Within ML-r2SCAN, the (001) facet of Hf2Si (I4/mcm) is found to have an E_surf of 2.41 J m⁻².
Within ML-r2SCAN+rVV10, Cs2H4MoO6 (C2/c) is found to have a hole effective mass mp* of 18.9 mₑ.
Within ML-r2SCAN+rVV10 with HSE06 band edges, a P63/mmc Mg(0001)/I41/a BaMoO4(001) Schottky contact (remark: this method failed a lab check) is found to have a barrier height ΦBn of 0.49 eV.
Within ML-r2SCAN, the (11-20) facet of Ra2N (P-3m1) is found to have a work function of 2.16 eV.
Within ML-r2SCAN, Mg2CaBaSi2 (P-3m1) is found to have a ħω_p of 1.47 eV.
Within ML-r2SCAN, Cu2TlPS4 (Ama2) (temperature: 300) is found to have a Tr(κL)/3 of the isotopically pure material at 300 K (BTE, r2SCAN functional) of 0.57 W/m·K.
The (100) facet of Zn5Cd3Br16 (C2) was studied in ML-r2SCAN+rVV10, where its VBM depth below vacuum equals 7.03 eV.
PdTe2/HfS2 monolayer was studied in ML-r2SCAN+rVV10, where its work per unit area to rigidly separate the interface equals 0.24 J m⁻².
GaAsS4 (P-1) was studied in ML-r2SCAN+rVV10, where its heat of formation equals -0.35 eV/atom.
glassy Si–As–Sb–Te (8 at.% Si, 24 at.% As, 57 at.% Sb and 11 at.% Te) was studied in ML-HSE06 (remark: a learned potential made the glass), where its predicted energy gap excluding band tails equals 1.25 eV.
glassy Mo–Ge–N (46 at.% Mo, 39 at.% Ge and 15 at.% N) was studied in ML-r2SCAN (remark: a learned potential made the glass), where its density (d) equals 8.04 g/cm³.
GaY2Te (Cmcm) was studied in ML-r2SCAN+rVV10, where its ħω_p equals 2.71 eV.
Within ML-HSE06, TlNpLiBa2Br3Cl7 (P-31c) is found to have a predicted energy gap of 3.06 eV.
Au6Pd3Mg23Sr30 (C2/m) was studied in ML-r2SCAN, where its shear modulus μ equals 11.4 GPa.
Within ML-r2SCAN+rVV10, I4/mcm W5Si3(100) grown on F-43m GaAs(110) (remark: this method failed a lab check) is found to have an ideal work of separation (W_sep) of 1.74 J m⁻².
AuLaSi3 (I4mm) was studied in ML-r2SCAN, where its B0 equals 103 GPa.
Within ML-r2SCAN, a-W–Mg–Si (56 at.% W, 17 at.% Mg and 27 at.% Si) (remark: a learned potential made the glass; the modulus is about 15% above a fully relaxed glass's) is found to have a Young's modulus of elasticity of 170 GPa.
The (110) surface of PbZn2SiN4 (Pmn21) (from the bulk band edges) was studied in ML-HSE06, where its VBM depth below vacuum equals 5.77 eV.
The (103) facet of CuPt2B (Immm) was studied in an ML model of the study of adsorption in HSE06 (starting from r2SCAN's structures), where its energy of adsorption of CO from the Heyd–Scuseria–Ernzerhof (HSE06) functional equals -1.34 eV.
Within ML-r2SCAN, Bi4Nb3Na3Te3O24 (P-31c) is found to have a B0 of 89 GPa.
Within ML-HSE06, Cr3La2O8 (P-1) is found to have a predicted energy gap of 1.75 eV.
La9Al4Si6Mo2 (P4/mbm) was studied in ML-r2SCAN, where its shear modulus μ equals 40.0 GPa.
Within ML-r2SCAN+rVV10 with HSE06 band edges, P-4m2 InGaAs2(100) [zincblende (110)] on R-3m NaHoS2(0001) (remark: 4f levels left out) is found to have a valence band discontinuity ΔEv (positive if higher in InGaAs2) of -0.15 eV.
The (111) facet of Al3Nb2Sc (Cmmm) was studied in ML-PBEsol, where its E_surf equals 1.89 J m⁻².